At the ML-r²SCAN level, Al2CrO6 in C2/c shows a highest LO frequency of the IR-active modes of 1120 cm⁻¹.
At the ML-r²SCAN level, AgCu2S2 in Pnma shows a hydrostatic bulk modulus of 71 GPa.
At the ML-r²SCAN level, Pt5TaGe in P4/mmm shows a longitudinal wave speed cL of 4.19 km s⁻¹.
At the ML-r²SCAN level, Ti3NiPd3Ru5 in P-6m2 shows an imaginary dielectric function ε2 (interband only) at 0.75 eV of 58.
According to ML-r²SCAN, TbZrCo2Cu in Imm2 has a largest intraband plasma frequency of 3.11 eV.
At the ML-r²SCAN+SOC level, BaSr2Ge3O9 in P-1 shows a spin-splitting energy ΔE (VB) of 0.00 meV.
At the ML-r²SCAN+rVV10 level, Pd5AsSe2 in P321 shows an imaginary dielectric function ε2 (interband only) at 1.25 eV of 27.6.
According to ML-r²SCAN, LaIn4 in Imma has a Debye temp. of 203 K.
According to ML-r²SCAN, LiRu16Zn2Al in C2/m has a second-order elastic constant C33 of 372 GPa.
According to ML-r²SCAN, CePt8 in P-31m has an imaginary dielectric function ε2 (interband only) at 5 eV of 7.66.
According to ML-r²SCAN+rVV10, TiSb2Se5 in P1 has a Poisson's ratio of 0.260.
According to ML-r²SCAN, Y8Ga2Te3Pt3 in R-3m has a lowest bulk plasmon energy of 13.7 eV.
At the ML-r²SCAN level, TaNb(PO4)2 in C2/m shows a r2SCAN band gap without spin-orbit coupling of 0.66 eV.
According to ML-r²SCAN, PrCr2Re3Si2Ge7 in I4/mmm has a 633 nm reflectance of 49.5 %.
At the ML-r²SCAN level, In4Ga3Sn2 in R-3m shows a solar absorptance αs (opaque) of 12.8 %.
According to ML-r²SCAN+U shifted to the HSE06 gap, La4AlGa3Cl8O8 in P4mm has an estimated E_onset − Eg of 0.569 eV.
At the ML-r²SCAN level, CaAlNbO5 in Cc (absolute temperature 300 K) shows a coherence contribution to lattice thermal conductivity in percent of 21.2.
According to ML-r²SCAN+SOC, Ag2TeSeS2 in Cc has a linear spin-splitting coefficient for holes of 0.2161 eV Å.
According to ML-r²SCAN+U, Mn2RuNb2O8 in P-1 has a heat of formation with spin-orbit effects included of -2.31 eV/atom.
At the ML-r²SCAN+rVV10 level, CaZn4Te5 in I4/mmm shows an elastic modulus of 53 GPa.
At the ML-r²SCAN level, YLaS2 in R3m shows a fraction of daylight transmitted by a 10-nm-thick film of 67.2 %.
At the ML-r²SCAN level, MnMoB3 in Cmcm shows a N(EF) of 0.318 per eV per atom.
According to ML-r²SCAN, Cr3H2 in P4/mbm has a L* (CIELAB colour) of 76.9.
According to ML-r²SCAN+U, CuMg2O5 in C2/c has a hydrostatic bulk modulus of 134 GPa.
At the ML-r²SCAN level, NaMgCuSi in Pmn21 shows a largest local moment of 0.119 Bohr magnetons.
According to ML-r²SCAN, BaYGaSn2 in I-4m2 has a D(EF) of 0.340 per eV per atom.
According to ML-r²SCAN, LaPd2Zn10 in Fmmm has a mean sound speed of 2.33 km s⁻¹.
According to ML-r²SCAN, La4Ge4S7O7 in Fd-3m has a maximum phonon gap of 59 cm⁻¹.
According to ML-r²SCAN shifted to the HSE06 gap, ClNb(PO4)2 in C2/m has a Δn (long-wavelength limit) of 0.162.
At the ML-r²SCAN level, SrZrB3 in Cmcm shows an electrical resistivity times electron MFP of 20.2 ×10⁻¹⁶ Ω m².
According to ML-r²SCAN, Li3ZrBiSe5 in P-6m2 has a hole mass parallel to the c-axis of 0.64 m_0.
According to ML-r²SCAN, Sr3MoO6 in Cmc21 has a saturation magnetic polarisation Js of 0.006 T.